# Properties predicted by machine learning for possibly hypothetical materials

P₅H₅Cl₂O₃ (Iba2, No. 45)
functional: ML-r2SCAN+rVV10 shifted to the HSE06 gap
absorption coefficient at 589 nm from direct transitions: 0 per μm

C₈H₁₆N₄O₅ (P2₁, No. 4)
functional: ML-r2SCAN+rVV10
E_coh per atom: 4.5 eV/atom

SrAs2S4 (P1)
functional: ML-r2SCAN+rVV10 shifted to the HSE06 gap
zero-frequency electronic birefringence Δn(0): 0.4

Pr₃Mn₅Cu₄Sn₃Mo₄ (Cmmm, No. 65)
functional: ML-DFT-r2SCAN
min. plasma freq.: 1.4 eV

glassy Al₀.₆₁K₀.₂₁Zr₀.₁₈OxNy (N/(N+O) = 0.5)
functional: ML-r2SCAN with HSE06's shift
remark: a learned potential made the glass; this method failed a lab check
n(633 nm): 1.98

Ta5MoB2 (I4/mcm)
functional: ML-DFT-r2SCAN
633 nm reflectance: 55 %

lithium indium hafnium sulfide LiInHfS₄ (Imma, No. 74)
functional: ML-DFT-r2SCAN
Eb (hole polaron): 72 meV

ZnAl₂Se₃O (P1, No. 1)
functional: ML-DFT-r2SCAN
C44: 39 GPa